We used a machine-learned model to estimate what the named method would give for every value below; these are not calculations or measurements. Some random noise has been added.

Surrogate r2SCAN | a single P atom replacing Si placed at the Cu-on-Si(111) interface (remark: an idealized interface) | segregation energy (minimum dopant energy over interface sites minus its energy within the semiconductor) | about -0.7 eV
For the In-on-Si substitution and an extra Au atom between lattice sites on neighbouring sites in silicon, the neutral complex binding energy expected from surrogate HSE06 is 1.4 eV.
In surrogate HSE06, the stepwise interstitial binding energy associated with an extra Cl atom between lattice sites bound to the dopant-decorated vacancy Zn3V in Ge (remark: all defects neutral) is 4.79 eV.
The relaxed separation energy per unit area that surrogate r2SCAN+rVV10 assigns to the In(101)/C49-type ZrSi2(001) interface after the addition of S at an areal density of 6.4 nm^-2 (remark: this method has passed no lab check, and failed one on pairs that react) is 0.6 J/m².
In surrogate r2SCAN+rVV10, the work of separation (relaxed separated slabs minus the joined interface, per unit area, with the impurity on its preferred side) associated with the Ru(0001)-on-NbC(001) (rock salt structure) interface carrying 0.64 ML of F (remark: this method has passed no lab check, and failed one on pairs that react) is 1.4 J/m2.
When a defect pair in monolayer MoTe2 with an extra Nb atom on the monolayer next to an extra Nb atom on the monolayer is treated with surrogate HSE06, the pairing energy (isolated neutral defects minus neutral pair, positive if bound) is about 2.4 eV.
The pair binding strength (energy by which the neutral pair lies below its separate neutral constituents) that surrogate HSE06 assigns to a pair of adjacent defects in Si3N4 comprising the Mn_i defect and the In_Si substitutional defect is 4.7 eV.
With the surrogate r2SCAN functional, the work of separation (relaxed, with the impurity staying on whichever surface gives the lower energy) for the Pb(111)/Zr-ended 211 MAX-type Zr2SnC(0001) boundary decorated with 10.2 Cl atoms per square nanometre (remark: not checked against measurements) works out to 0.0 J/m2.
In this work, the relaxed work of adhesion for lithium niobate-type LiNbO3(11-20) coated with Pb(001), with C at a coverage of 1.43 ML at the boundary (remark: not checked against measurements) at the surrogate r2SCAN level is 0.4 J/m2.
Turning to substitutional Al on the Si site at the HfGe/SiGe(001) interface (remark: an idealized interface), the surrogate r2SCAN segregation energy (dopant energy at the best interface site minus that inside the semiconductor) amounts to -0.3 eV.
Here the relaxed separation work (lower of the values for leaving the impurity on the film or on the substrate) for In(101) in contact with TaN-ended Ta2N(-12-11) (ε-Fe2N structure) across an interface containing an amount of O equivalent to 1/3 ML (remark: not checked against measurements) is given by surrogate r2SCAN as 1.21 J/m2.
Property: separation energy per unit area (after relaxation, impurity kept on the side that minimizes the energy); system: the Be(0001)/Mo-ended MoB2(0001) (rhombohedral MoB2 structure) interface with 12.7 Mn atoms per square nanometre (remark: this method has passed no lab check, and failed one on pairs that react); surrogate r2SCAN+rVV10 value: 4.58 J/m².
Going by surrogate r2SCAN, the dopant segregation energy for a single Nb interstitial at the plane of contact between Re and SiGe(001) (remark: an idealized interface) should be -1.66 eV.
Based on surrogate r2SCAN, the segregation energy (energy change on moving the dopant from inside the semiconductor to its most stable interface site) for one As atom in place of a host Si atom at the plane of contact between PtSn2 and Si(001) (remark: an idealized interface) is estimated at -0.8 eV.
What does surrogate r2SCAN+rVV10 give for the interfacial work of separation of the Sb(0001)-on-Hf-ended aluminium diboride-type HfB2(0001) interface carrying B at 2.00 monolayer coverage (remark: this method has passed no lab check, and failed one on pairs that react)? 1.44 J/m².
